Compound; Space group; Case; Functional; Remark; Result
Sr8Ca3Mg3Sb10; P21/c; -; ML-r²SCAN+rVV10; -; conduction-band effective mass 0.7 m₀
suanite (dimagnesium diborate); -; Mg/B site exchange, charge: 0; ML-DFT (r2SCAN); -; formation energy of a close antisite pair 3.2 eV
tetragonal Ca4Al5Ga15Ag8; I4mm; -; ML-DFT (r2SCAN); -; ΔEf -0.2 eV/atom
orthorhombic SrZr6Al8Cd3CoPd; Imm2; -; ML-DFT (r2SCAN); -; G 65 GPa
amorphous In62Zn24Ga14 oxide; -; -; ML-r²SCAN+rVV10; a learned potential made the glass; energy of formation -1.8 eV/atom
trigonal FeNi6Pt; P-3m1; -; ML-DFT (r2SCAN); -; G 98 GPa
cubic Hf3Sb; Fm-3m; Hf/Sb site exchange, charge: 0; ML-DFT (r2SCAN); -; formation energy of a close antisite pair 1.1 eV
amorphous Sn48Te27Se25; -; -; ML-r²SCAN+rVV10; a learned potential made the glass; density ρ 5.7 g cm⁻³